LaInO3 (010) (orthorhombic perovskite structure) covered by TiN (001) by ML-r²SCAN+rVV10 with HSE06 band edges => n-type SBH 1.0 eV
ZrIr3/diamond (001) Schottky contact by ML-r²SCAN with HSE06 band edges (remark: this method failed a lab check) => n-type SBH 4.3 eV